Machine-learning estimates, not calculations

* 4H-SiC, -2 state of Mo(C) diffusing via V(C): ML-predicted r2SCAN migration energy 4.17 eV